Machine-learning estimates, not calculations

Q: What does ML-predicted DFT-HSE06 give for the Cd–B complex (Cd_Hf–B_Hf) in monoclinic HfO₂ (No. 14)?
A: The binding energy (positive if they attract) (Fermi level at the host's own trapped hole's level) is 0.95 eV.

Task: estimate the ML-estimated DFT-HSE06 result for the Li–In complex (Li_Al–In_Al) in AlN.
Answer: binding energy (positive if they attract) (Fermi level at the valence band's top) 0.05 eV

Task: estimate the ML-estimated DFT-HSE06 result for S on Si's site next to interstitial Na in diamond cubic Si (Fd-3m).
Answer: binding energy (positive if they attract) (Fermi level at mid-gap) 0.35 eV

Q: What does ML-estimated DFT-HSE06 give for the W–C complex (W_Ga–C_Ga) in GaN?
A: The binding energy (positive if they attract) (C_Ga(+1) + W_Ga(0) → C_Ga–W_Ga(+1)) is 0.78 eV.

Q: What does ML-DFT-HSE06 give for the O–Hf complex (O_As–Hf_Ga) in GaAs?
A: The binding energy (positive if they attract) (Hf_Ga(+1) + O_As(+1) → Hf_Ga–O_As(+2)) is 0.1 eV.

Task: estimate the ML-DFT-HSE06 result for B on Ga's site next to Ta on Ga's site in zinc-blende GaP (F-43m).
Answer: binding energy (positive if they attract) (B_Ga(0) + Ta_Ga(+1) → B_Ga–Ta_Ga(+1)) 0.08 eV

Q: What does ML-estimated DFT-HSE06 give for the N–Cd complex (Nᵢ–Cd_C) in 3C-SiC?
A: The binding energy (positive if they attract) (Cd_C(0) + N_i(0) → Cd_C–N_i(0)) is 1.8 eV.

Task: estimate the surrogate DFT-HSE06 result for Li on Hf's site next to W on Hf's site in HfZrO4 (Pc) (an ordered alloy).
Answer: binding energy (positive if they attract) (Fermi level at the host's own trapped hole's level) 0.14 eV

Q: What does surrogate DFT-HSE06 give for Ba on Al's site next to Mg on Al's site in θ-Al2O3 (C2/m)?
A: The binding energy (positive if they attract) (between neutral defects) is 1.43 eV.

Task: estimate the surrogate DFT-HSE06 result for Sr on Si's site next to interstitial H in α-quartz SiO2 (P3221).
Answer: binding energy (positive if they attract) (Fermi level at the valence band's top) 0.54 eV

Q: What does surrogate DFT-HSE06 give for the Sc–La complex (Sc_Ga–La_Ga) in β-Ga₂O₃ (No. 12)?
A: The binding energy (positive if they attract) (La_Ga(+1) + Sc_Ga(0) → La_Ga–Sc_Ga(+1)) is 0.11 eV.

Task: estimate the ML-DFT-HSE06 result for the In–Hf complex (In_La–Hf_La) in hexagonal La₂O₃.
Answer: binding energy (positive if they attract) (Fermi level at the conduction band's bottom) 0.22 eV

Q: What does ML-predicted DFT-HSE06 give for Hf on Ge's site next to S on O's site in α-quartz GeO2 (P3121)?
A: The binding energy (positive if they attract) (Hf_Ge(0) + S_O(+2) → Hf_Ge–S_O(+2)) is 0.6 eV.

Q: What does estimated DFT-HSE06 give for the Nb–La complex (Nb_Ti–La_Ti) in rutile TiO₂ (No. 136)?
A: The binding energy (positive if they attract) (Fermi level at the host's own trapped hole's level) is 0.02 eV.